{"formula": "GdSi/AlN (0001) metal-semiconductor junction", "xc": "ML-r2SCAN", "interface energy [J/m²]": 1.73}
{"formula": "TaS2/Si (110) metal-semiconductor junction, with segregated Ag", "xc": "ML-r2SCAN", "interface energy [J/m²]": 0.64}
{"formula": "WB2/c-BN (001) metal-semiconductor junction", "xc": "ML-r2SCAN", "interface energy [J/m²]": 4.51}
{"formula": "PdSb/F-terminated diamond (110) metal-semiconductor junction", "xc": "ML-r2SCAN", "interface energy [J/m²]": -3.92}
{"formula": "CoSn2/CdS (10-10) metal-semiconductor junction", "xc": "ML-r2SCAN", "interface energy [J/m²]": 0.51}
{"formula": "PtGe2/AlAs (001) metal-semiconductor junction", "xc": "ML-r2SCAN", "interface energy [J/m²]": 0.70}
{"formula": "ScCo/F-terminated diamond (111) metal-semiconductor junction", "xc": "ML-r2SCAN", "interface energy [J/m²]": -5.09}
{"formula": "Li/BeTe (001) metal-semiconductor junction", "xc": "ML-r2SCAN", "interface energy [J/m²]": -2.67}
{"formula": "Ti5Ge3 on InAs(001)", "xc": "ML-r2SCAN", "interface energy [J/m²]": 0.29}
{"formula": "RhSn2 on 4H-SiC(0001)", "xc": "ML-r2SCAN", "interface energy [J/m²]": 1.48}
{"formula": "ZrRu2/AlGaN2 (0001) metal-semiconductor junction", "xc": "ML-r2SCAN", "interface energy [J/m²]": 0.55}
{"formula": "Zn/AlP (110) metal-semiconductor junction", "xc": "ML-r2SCAN", "interface energy [J/m²]": 0.84}
{"formula": "Ti3SiC2/Ge (001) metal-semiconductor junction", "xc": "ML-r2SCAN", "interface energy [J/m²]": -0.47}
{"formula": "Ho on InP(001)", "xc": "ML-r2SCAN", "interface energy [J/m²]": -3.52}
{"formula": "RuGa/InGaAs2 (001) metal-semiconductor junction", "xc": "ML-r2SCAN", "interface energy [J/m²]": 0.81}
{"formula": "PdAs2 on α-Ga2O3(0001)", "xc": "ML-r2SCAN", "interface energy [J/m²]": 1.65}
{"formula": "ZrB12 on β-Ga2O3(001)", "xc": "ML-r2SCAN", "interface energy [J/m²]": 0.72}
{"formula": "ZrGe2 on c-BN(110)", "xc": "ML-r2SCAN", "interface energy [J/m²]": 2.77}
{"formula": "Hf2Si/O-terminated diamond (110) metal-semiconductor junction", "xc": "ML-r2SCAN", "interface energy [J/m²]": -3.48}
{"formula": "ErSb/AlN (10-10) metal-semiconductor junction", "xc": "ML-r2SCAN", "interface energy [J/m²]": 1.77}
{"formula": "Ti5Si3 on ZnO(0001)", "xc": "ML-r2SCAN", "interface energy [J/m²]": -2.02}
{"formula": "VN/AlAs (110) metal-semiconductor junction", "xc": "ML-r2SCAN", "interface energy [J/m²]": 0.90}
{"formula": "LaPb3/Ga2AsSb (110) metal-semiconductor junction", "xc": "ML-r2SCAN", "interface energy [J/m²]": 0.08}
{"formula": "Sc3Si5/AlGaSb2 (001) metal-semiconductor junction", "xc": "ML-r2SCAN", "interface energy [J/m²]": 0.49}